Estimates, from a fitted model

compound | ML-estimated band gap [eV]
Fe2ZnSe4, 0.52
GaTi4Se8, 0.21
CaNb2V2O11, 2.23
Bi2Te2.85S0.15, 0.20
Er2W2O7 (Fd-3m), 0.43
GaBiSCl4, 2.90
Au0.18Cu1.62S, 1.70
Ca0.02Kr0.98, 11.09
Bi1.62Sb0.38YO4Cl, 2.24
Ba2ScNF4, 3.50
La3B(SO)3, 2.66
Rb2SrGeS4, 3.65
BaHf0.2Zr0.8Se3, 1.09
CsNbBr4O, 2.20
RbZn4Ga5Te12, 1.65
MgMoS4, 2.33